Estimates for ideal, clean interfaces

estimated r²SCAN+rVV10 gives Cmcm Ta3N5(001) on P4/nmm LaOF(101) a work of separation of 1.5 J/m².
estimated r²SCAN+rVV10 predicts that monoclinic TaSe3(001) with a monoclinic TaAs2(20-1) overlayer has a work of separation of 0.6 J/m².
estimated r²SCAN+rVV10 predicts that tetragonal TiAl3(001) with a tetragonal FeNi(100) overlayer has a work of separation of 4 J/m².
estimated r²SCAN+rVV10 predicts that Cmcm SnSe(010) on Fd-3m ZnCr2O4(100) has a work of separation of 1 J/m².
estimated r²SCAN+rVV10 predicts that hexagonal Zr5Si3(10-10) with an orthorhombic Y3Ge4(001) overlayer has a work of separation of 2.5 J/m².
estimated r²SCAN+rVV10 predicts that P63/mmc Ti2InN(0001) on I4/mmm Mn2Au(110) has a work of separation of 3.7 J/m².
estimated r²SCAN+rVV10 predicts that orthorhombic PdS2(001) with a palmierite-type Sr3V2O8(01-15) overlayer has a work of separation of 0.4 J/m².
estimated r²SCAN+rVV10 gives Pnma Cr3C(010) on P63/mmc Ta2AlC(0001) a work of separation of 6.2 J/m².